1L ZrS2 in contact with RuAl(110) / ML-r²SCAN+rVV10 / energy per unit area to separate the interface into unrelaxed slabs 1.99 J/m²
1L GaSe in contact with NbC(100) / ML-r²SCAN+rVV10 / energy per unit area to separate the interface into unrelaxed slabs 0.57 J/m²
1L SnSe2 in contact with CoSi2(111) / ML-r²SCAN+rVV10 / energy per unit area to separate the interface into unrelaxed slabs 1.18 J/m²
1L WS2 in contact with Ta2Se / ML-r²SCAN+rVV10 / energy per unit area to separate the interface into unrelaxed slabs 0.34 J/m²
1L WS2 in contact with CoSi2(111) / ML-r²SCAN+rVV10 / energy per unit area to separate the interface into unrelaxed slabs 0.36 J/m²
1L BiOBr in contact with Td-WTe2 / ML-r²SCAN+rVV10 / energy per unit area to separate the interface into unrelaxed slabs 0.21 J/m²
monolayer MoSi2N4 on RuO2(110) / ML-r²SCAN+rVV10 / energy per unit area to separate the interface into unrelaxed slabs 0.39 J/m²
1L SnS in contact with PtTe2 / ML-r²SCAN+rVV10 / energy per unit area to separate the interface into unrelaxed slabs 0.36 J/m²
1L BiOBr in contact with ZrN(100) / ML-r²SCAN+rVV10 / energy per unit area to separate the interface into unrelaxed slabs 0.87 J/m²
1L GeSe in contact with Cu(110) / ML-r²SCAN+rVV10 / energy per unit area to separate the interface into unrelaxed slabs 1.83 J/m²
monolayer WSSe (Se side down) on Ti2CCl2 / ML-r²SCAN+rVV10 / energy per unit area to separate the interface into unrelaxed slabs 0.29 J/m²
monolayer GaSe on VN(100) / ML-r²SCAN+rVV10 / energy per unit area to separate the interface into unrelaxed slabs 0.44 J/m²
1L WSe2 in contact with NbC(100) / ML-r²SCAN+rVV10 / energy per unit area to separate the interface into unrelaxed slabs 0.57 J/m²
monolayer PtSe2 on Cr(110) / ML-r²SCAN+rVV10 / energy per unit area to separate the interface into unrelaxed slabs 2.25 J/m²
monolayer phosphorene on CoSi2(111) / ML-r²SCAN+rVV10 / energy per unit area to separate the interface into unrelaxed slabs 1.28 J/m²
1L ZrS3 in contact with Ta(110) / ML-r²SCAN+rVV10 / energy per unit area to separate the interface into unrelaxed slabs 5.96 J/m²